SbGaGeS2 [Cmc21] by ML-r²SCAN+rVV10 => mh 0.47 m_e
Mn4Ag3Te2RuCl10 [C2] by ML-r²SCAN+rVV10 => mh 2.58 m_e
W2InNiO8 [P1] by ML-r²SCAN+U => mh 10.5 m_e
Er3InS6 [Cmc21] by ML-DFT-r2SCAN => mh 0.94 m_e
InLa3S6 [P3] by ML-r²SCAN+rVV10, averaged at 300 K => avg. mh* 1.68 m_e
UCs2OI5 [I4mm] by ML-r²SCAN+U => mh 2.16 m_e
Al4SnS7 [Pmn21] by ML-DFT-r2SCAN => mh 3.12 m_e
Sc3Gd2Ac3Te12 [Fdd2] by ML-r²SCAN+rVV10 => mh 0.55 m_e
BiAlNi2Hf2 [I-42d] by ML-DFT-r2SCAN => mh 1.09 m_e
RbCaVBr6 [C2] by ML-r²SCAN+U+rVV10 => mh 10.4 m_e
InCa3Se4I [I4/mcm] by ML-r²SCAN+rVV10 => mh 1.04 m_e
NpAcBa2O6 [P21/c] by ML-r²SCAN+U => mh 9.0 m_e